Machine-learning estimates for possibly hypothetical materials.

formula  symmetry  theory  CB spin splitting [meV]
strontium palladium selenide SrPd2Se3  P4_12_12  ML-r²SCAN + SOC  0.8
CdF2·2H2O  P42/nmc  ML-r²SCAN + SOC  0.0
Tl2(SeH)I  P2_1  ML-r²SCAN + SOC  57.2
yttrium silver tin telluride YAgSnTe3  Pnma  ML-r²SCAN + SOC  0.0
strontium telluride SrTe2  Pnma  ML-r²SCAN + SOC  0.0
Rb2Pt(OH)6  P-3  ML-r²SCAN + SOC  0.0
Cu2Ti3P6SO24  R3  ML-r²SCAN + SOC  1.1
sodium vanadium oxide NaV3O8  P2_1/m  ML-r²SCAN + SOC  0.0
BaAg2SiTe3S  Cm  ML-r²SCAN + SOC  0.3
cesium potassium platinum selenide CsKPtSe2  Imm2  ML-r²SCAN + SOC  14.9
Rb4TlI5  Immm  ML-r²SCAN + SOC  0.0
silver beryllium bromide AgBeBr3  P-1  ML-r²SCAN + SOC  0.0
yttrium gallium oxide Y3GaO6  R-3  ML-r²SCAN + SOC  0.0
PtNO3F  P2_1/c  ML-r²SCAN + SOC  0.0
Ac4AlPdO8Br  Cc  ML-r²SCAN + SOC  0.8
NH4Y(SO4)2  P2_1/m  ML-r²SCAN + SOC  0.0